Estimated by a model fitted to DFT

## diamond-cubic Ge, Cr-Cu pair (Cr$_{\mathrm{i}}$–Cu$_{\mathrm{Ge}}$)
ML-DFT-HSE06 results
complex binding energy ((Cu$_{\mathrm{Ge}}$–Cr$_{\mathrm{i}}$)$^{-1}$ formed from Cu$_{\mathrm{Ge}}^{-1}$ + Cr$_{\mathrm{i}}^{0}$, > 0 is attractive): 1.84 eV

## hafnon (HfSiO$_4$), Si-Cd pair (SiHf–CdSi)
surrogate DFT-HSE06 results
complex binding energy ((Cd$_{\mathrm{Si}}$–Si$_{\mathrm{Hf}}$)$^{+2}$ formed from Cd$_{\mathrm{Si}}^{+1}$ + Si$_{\mathrm{Hf}}^{+1}$, > 0 is attractive): 1.22 eV

## 4H-SiC, As diffusing interstitially, singly positive
surrogate DFT-r2SCAN results
migration barrier: 1.98 eV

## zinc-blende GaAs, Co-Cu pair (Co$_{\mathrm{i}}$–Cu$_{\mathrm{Ga}}$)
ML-DFT-HSE06 results
complex binding energy (neutral defects, > 0 is attractive): 1.8 eV

## α-Al$_2$O$_3$ (R$\bar{3}$c), vacancy-S pair (VO–SO)
estimated DFT-HSE06 results
remark: shallow levels aren't counted
(+2/+1) double donor level above the valence band: 3.88 eV

## A-La$_2$O$_3$, C-C pair (CO–CLa)
surrogate DFT-HSE06 results
complex binding energy (n-type limit, E$_F$ = E$_c$, > 0 is attractive): 0.15 eV

## α-GaN, Nb-Be pair (NbGa–BeGa)
ML-predicted DFT-HSE06 results
remark: shallow levels aren't counted
(0/-1) acceptor level above the valence band: 3.17 eV

## 2H-MoS2 (P63/mmc), Cl on S's site next to interstitial Cl
ML-DFT-HSE06 results
complex binding energy (p-type limit, E$_F$ = E$_v$, > 0 is attractive): -0.06 eV